Throughout this document, values are a machine-learned model's estimates of what the named functional would produce, not calculations or measurements. Some random noise has been added.

In the ML-predicted hybrid DFT (HSE06) description of the (Cu_Ge–Ni_Ge) defect complex in zinc-blende SiGe (an ordered alloy), the E_bind for neutral defects (energy cost of separating the pair) is 0.4 eV.
Method: ML-predicted hybrid DFT (HSE06); property: complex binding energy (> 0 is attractive) for neutral defects; structure: the Te_Ge–Zr_Ge complex in diamond-cubic Ge (No. 227); value: 1.5 eV.
The entry for a pair made of Al on the Ge site and a vanadium interstitial defect in zinc blende GeSi (F-43m, long-range-ordered alloy) records the ML-predicted hybrid DFT (HSE06) binding energy (neutral pair from neutral constituents, > 0 is attractive) as about 1.6 eV.
Our ML-predicted hybrid DFT (HSE06) estimate of the pair binding energy for neutral pair from neutral constituents (> 0 is attractive) for an interstitial Co atom neighboring substitutional Ni (Coᵢ–Ni_Si) in Si is 1.69 eV.
For the binding energy of the added interstitial for one S atom in an interstitial position held at the vacancy-dopant cluster In4V in diamond cubic Si (Fd-3m) (remark: all defects neutral), the ML-predicted hybrid DFT (HSE06) value is 4.11 eV.
With ML-predicted hybrid DFT (HSE06), the binding energy E$_{b}$ for neutral defects (isolated defects minus complex) for substitutional Sb next to a Li interstitial defect (Sb$_{\mathrm{Ge}}$–Li$_{\mathrm{i}}$) in diamond-cubic Ge is 0.1 eV.
The table lists the ML-predicted hybrid DFT (HSE06) association energy for neutral pair from neutral constituents (positive = bound) for In$_{Si}$-Sn$_{Ge}$ in zinc-blende Si$_{0.5}$Ge$_{0.5}$ (F$\bar{4}$3m, long-range-ordered alloy) as 0.1 eV.
The short answer is that the ML-predicted hybrid DFT (HSE06) binding energy (positive if they attract) (between neutral defects) for the Cu-Zr pair (Cu(Si)–Zrᵢ) in diamond cubic Si (Fd-3m) is 2.6 eV.
Going by ML-predicted hybrid DFT (HSE06), the E_b (neutral pair from neutral constituents, energy cost of separating the pair) for interstitial Co complexed with interstitial Au in zinc-blende Si0.5Ge0.5 (chemically ordered alloy) should be 0.6 eV.
Entry for C on Ge's site next to Fe on Ge's site in zinc-blende SiGe (F-43m, an ordered alloy): ML-predicted hybrid DFT (HSE06) binding energy of the complex for neutral defects (positive means attraction) = about 0.1 eV.
In the case of Pt on Ge's site next to interstitial Sc in zinc-blende SiGe (F-43m, an ordered alloy), the pair binding energy (neutral defects, positive means attraction) from ML-predicted hybrid DFT (HSE06) is 2.0 eV.
